Estimates for ideal, clean interfaces

| compound | theory | remark | work of separation [J/m²] |
|---|---|---|---|
| I4̄2d AgAlS₂(110) grown on Pnma Ca₂Sn(001) | ML-r2SCAN+rVV10 | - | 1.24 |
| Im3̄m W(110) grown on I4/mcm Nb₅Ge₃(211) | ML-r2SCAN+rVV10 | - | 4.62 |
| Ce(111) on Li2CO3(001) (zabuyelite structure) | ML-r2SCAN+rVV10 | this method failed a lab check: a work of adhesion's change between two substrates | 0.54 |
| P6/mmm AlB₂(101̄2) grown on P3̄m1 Co₂AlSi₂(011̄1) | ML-r2SCAN+rVV10 | - | 2.53 |
| Sr(001) on W2B(101) (CuAl2 structure) | ML-r2SCAN+rVV10 | this method has passed no lab check, and failed one on pairs that react | 2.19 |
| I4/mmm Dy₂O₂Te(103) grown on C2/c MgGeO₃(110) | ML-r2SCAN+rVV10 | - | 1.08 |
| Pm3̄m AuZn(100) grown on I4̄2d ZnSnSb₂(100) | ML-r2SCAN+rVV10 | this method failed a lab check: work of separation | 1.2 |
| R3̄m PdCoO₂(011̄2) grown on P6̄m2 MoP(0001) | ML-r2SCAN+rVV10 | - | 3.57 |
| Cmce BaB2Se6(001) on F-43m TmNiSb(110) | ML-r2SCAN+rVV10 | - | 1.14 |
| R3̄m Pt₂Te₃(0001) grown on R3̄m Bi(011̄5) | ML-r2SCAN+rVV10 | - | 0.34 |
| P6₃/mmc Mo₂GaC(0001) grown on F4̄3m ZnSe(111)B | ML-r2SCAN+rVV10 | this method failed a lab check: work of separation | 2.68 |
| P3₁21 BeF₂(101̄0) grown on Pnma Sr₃GeO(100) | ML-r2SCAN+rVV10 | - | 1.12 |